Estimates, from a fitted model

Columns: ML-estimated bandgap [eV]; ML-estimated static relative permittivity; ML-estimated elastic modulus [GPa]; ML-estimated thermal conductivity [W/(cm K)]
DyP2I9 | 2.27 6.9 15.5 0.0059
Mn2Se3O8 | 3.87 9 51 0.0216
Ge0.91Sn0.09Sb2Te4 | 0.39 350 48.8 0.0070
Nb2CoPb3O9 | 2.26 62 136 0.0135
CdAg2SnSe4 | 1.05 11 36.2 0.0080
Cd0.25Hg0.75I2 | 2.58 10 16.7 0.00418
Mn2.67Fe0.33O4 | 1.98 14 136 0.0407
RbBAs2S6 | 2.70 10 24.2 0.0099